Properties predicted by machine learning for real and hypothetical materials (not first-principles results).

crystal  space group  theory  cohesive energy [eV/atom]
strontium hexafluorogermanate  R3̄, #148  ML-r2SCAN  4.67